Surrogate-model predictions

Crystal  Theory  W_sep [J/m^2]
P42/mnm CoGa3(100) on Im-3m Ir3Ge7(100)  ML-predicted r²SCAN+rVV10  2.18